## Cu2Al2Te3S (P1)
ML-DFT-r2SCAN results
κ$_{L}$ (avg., isotopically pure, 300 K, r2SCAN-BTE): 6.9 W m-1 K-1

## FrFe(SO4)2 (P-3), at 300 K
ML-r2SCAN+U results
isotope-pure lattice thermal conductivity (LTC): 1.58 W m-1 K-1